Likewise, Pt3FeSeS3 possesses an ML-estimated Debye characteristic temperature of 218 kelvin.
Likewise, Sr2CuS0.3W0.7O6 possesses an ML-estimated Debye characteristic temperature of 403 kelvin.